Machine-learning estimates, not calculations

According to estimated r2SCAN+rVV10, SrCuAs(112̄0) (P6₃/mmc)/LaOF(101) (P4/nmm) has an interfacial work of separation of 0.88 J/m2.
According to estimated r2SCAN+rVV10, P6/mmm ZrB2(10-11) on Pm-3m TiRe(111) has an interfacial work of separation of 4.78 J/m2.